* film of bcc Li(110) on hexagonal Nb2GaC(0001): ML-r2SCAN+rVV10 minimum atom–atom distance between film and substrate 2.76 Å